{"formula": "Ag2SO3 (silver sulfite)", "sg": "P2_1/c", "case": "F(O) center", "xc": "ML-DFT-HSE06", "remark": "further charges may be stable", "transition level above valence band (+1/0) [eV]": 1.80}
{"formula": "GeO2 (germania)", "sg": "Pbcn", "case": "C(O) center", "xc": "ML-DFT-HSE06", "remark": "further charges may be stable", "transition level above valence band (+1/0) [eV]": 2.29}
{"formula": "Hf2MgSnN3F5", "sg": "R-3m", "case": "O on F's site", "xc": "ML-r2SCAN+rVV10 with HSE06 band edges", "remark": "further charges may be stable", "transition level above valence band (+1/0) [eV]": 0.35}
{"formula": "SrCa(CO3)2", "sg": "P21/m", "case": "interstitial O", "xc": "ML-DFT-HSE06", "remark": "further charges may be stable", "transition level above valence band (+1/0) [eV]": 0.50}
{"formula": "scheelite gadolinium niobate", "case": "V(Gd) center", "xc": "ML-r2SCAN with HSE06 band edges", "remark": "further charges may be stable", "transition level above valence band (+1/0) [eV]": 1.24}
{"formula": "lanthanum copper tin selenide La3CuSnSe7", "sg": "P6_3", "case": "V(Cu) center", "xc": "ML-DFT-HSE06", "remark": "further charges may be stable", "transition level above valence band (+1/0) [eV]": 0.16}
{"formula": "In2TiO5 (indium titanate)", "sg": "Pnma", "case": "La(In) center", "xc": "ML-r2SCAN with HSE06 band edges", "remark": "further charges may be stable", "transition level above valence band (+1/0) [eV]": 0.89}
{"formula": "CuInS2 (copper indium sulfide)", "sg": "I-42d", "case": "H(i) center", "xc": "ML-DFT-HSE06", "remark": "further charges may be stable", "transition level above valence band (+1/0) [eV]": 1.16}
{"formula": "H6Si4O5", "sg": "P321", "case": "O(i) center", "xc": "ML-r2SCAN with HSE06 band edges", "remark": "further charges may be stable", "transition level above valence band (+1/0) [eV]": 0.92}
{"formula": "Zn2SnO4", "sg": "Cmmm", "case": "interstitial H", "xc": "ML-r2SCAN with HSE06 band edges", "remark": "further charges may be stable", "transition level above valence band (+1/0) [eV]": 2.45}
{"formula": "Tb3Y3TeO12", "sg": "Amm2", "case": "V(Tb) center", "xc": "ML-r2SCAN with HSE06 band edges", "remark": "further charges may be stable; 4f levels left out", "transition level above valence band (+1/0) [eV]": 1.23}
{"formula": "CaAsP", "sg": "C2", "case": "Se(P) center", "xc": "ML-r2SCAN with HSE06 band edges", "remark": "further charges may be stable", "transition level above valence band (+1/0) [eV]": 0.76}
{"formula": "AgGa2AsSe2", "sg": "I-4m2", "case": "Sr(Ag) center", "xc": "ML-r2SCAN+rVV10 with HSE06 band edges", "remark": "further charges may be stable", "transition level above valence band (+1/0) [eV]": 0.90}
{"formula": "RuPS", "sg": "P2_1/c", "case": "F(S) center", "xc": "ML-r2SCAN with HSE06 band edges", "remark": "further charges may be stable", "transition level above valence band (+1/0) [eV]": 0.49}
{"formula": "lanthanum tantalum oxide LaTa3O9", "sg": "C2/m", "case": "vanadium atom occupying a La lattice site", "xc": "ML-DFT-HSE06", "remark": "further charges may be stable", "transition level above valence band (+1/0) [eV]": 1.74}
{"formula": "Sr3Co(CN)3", "sg": "P6_3/m", "case": "O(N) center", "xc": "ML-DFT-HSE06", "remark": "further charges may be stable", "transition level above valence band (+1/0) [eV]": 1.03}
{"formula": "Cd4SeS3", "sg": "Pmn2_1", "case": "In(Cd) center", "xc": "ML-DFT-HSE06", "remark": "further charges may be stable", "transition level above valence band (+1/0) [eV]": 2.01}
{"formula": "Ca2Si", "sg": "Pnma", "case": "Cr on Si's site", "xc": "ML-DD-RSH-CAM", "remark": "further charges may be stable", "transition level above valence band (+1/0) [eV]": 0.09}
{"formula": "Cd2Si2As3P", "sg": "C2", "case": "Si(Cd) center", "xc": "ML-DFT-HSE06", "remark": "further charges may be stable", "transition level above valence band (+1/0) [eV]": 1.15}
{"formula": "strontium magnesium arsenide Sr2MgAs2", "sg": "Cmc2_1", "case": "Mn(Mg) center", "xc": "ML-r2SCAN+rVV10 with HSE06 band edges", "remark": "further charges may be stable", "transition level above valence band (+1/0) [eV]": 0.06}
{"formula": "PbO (lead(II) oxide)", "sg": "Pbcm", "case": "Si(Pb) center", "xc": "ML-r2SCAN+rVV10 with HSE06 band edges", "remark": "further charges may be stable", "transition level above valence band (+1/0) [eV]": 2.36}
{"formula": "MgGa3GeN5", "sg": "C222_1", "case": "V(N) center", "xc": "ML-DD-RSH-CAM", "remark": "further charges may be stable", "transition level above valence band (+1/0) [eV]": 3.36}
{"formula": "silver gold oxide AgAuO2", "sg": "P2_1/c", "case": "Sr(Ag) center", "xc": "ML-DFT-HSE06", "remark": "further charges may be stable", "transition level above valence band (+1/0) [eV]": 1.78}
{"formula": "platinum selenide PtSe", "sg": "P4_2/m", "case": "Cl(Se) center", "xc": "ML-r2SCAN with HSE06 band edges", "remark": "further charges may be stable", "transition level above valence band (+1/0) [eV]": 0.93}